Surrogate-model predictions

β-carborundum, Ge_Si–Sn_C center
functional: ML-predicted HSE06 hybrid DFT
remark: shallow levels aren't counted
(2+/+) charge transition level below the CBM: 1.94 eV

polar orthorhombic hafnium dioxide (Pca21), La_Hf–W_Hf center
functional: ML-estimated HSE06 hybrid DFT
pairing energy for La_Hf^- + W_Hf^4- -> (La_Hf-W_Hf)^5- (energy cost of separating the pair): -0.12 eV

hexagonal lanthanum(III) oxide, migration of the P_O–V_O pair, 1+ charge state
functional: ML-HSE06 hybrid DFT
migration barrier: 1.47 eV

monoclinic zirconium oxide (P21/c), Nb_Zr–Ti_Zr center
functional: ML-predicted HSE06 hybrid DFT
remark: shallow levels aren't counted
(+/0) charge transition level above the VBM: 3.52 eV

HfSiO4 (I41/amd), Cl on O's site next to interstitial Co
functional: surrogate HSE06 hybrid DFT
pairing energy for neutral pair from neutral constituents (energy cost of separating the pair): 1.55 eV

aluminium nitride, migration of the Re_Al–V_Al pair, 4- charge state
functional: ML-predicted r2SCAN meta-GGA
migration barrier: 2.67 eV

anatase titania, Ge_Ti–Si_O center
functional: ML-estimated HSE06 hybrid DFT
remark: shallow levels aren't counted
(−/2−) charge transition level below the CBM: 0.39 eV

ZrSiO4 (I41/amd), Ag on Zr's site next to Sr on Zr's site
functional: ML-HSE06 hybrid DFT
pairing energy for Ag_Zr^- + Sr_Zr^2- -> (Ag_Zr-Sr_Zr)^3- (energy cost of separating the pair): -0.07 eV

gallium(III) nitride, O diffusing interstitially, 2+ charge state
functional: ML-r2SCAN meta-GGA
migration barrier: 1.94 eV

InGaZnO4 (P2/m), Sb on Ga's site next to Sr on In's site, an ordered alloy
functional: ML-predicted HSE06 hybrid DFT
pairing energy for n-type limit, E_F = E_c (energy cost of separating the pair): 0.6 eV

sinoite (disilicon dinitride oxide), Be_i–Fe_i center
functional: ML-estimated HSE06 hybrid DFT
pairing energy for Be_i^2+ + Fe_i^0 -> (Be_i-Fe_i)^2+ (energy cost of separating the pair): 0.62 eV

gallium(III) arsenide, Zr_Ga–Na_i center
functional: estimated HSE06 hybrid DFT
pairing energy for neutral pair from neutral constituents (energy cost of separating the pair): 0.02 eV